Nb₂Al₁₃Co₂W₄ (No. 156) was studied in ML-r²SCAN, where its maximum spin moment within an atomic sphere equals 0.65 μ_B.
Within ML-r²SCAN, Ti5FeNi3Pt (Cmme) is found to have a maximum spin moment within an atomic sphere of 1.67 μ_B.